- Zn11InS8Se4 (P1): ML-HSE estimated band gap 1.13 eV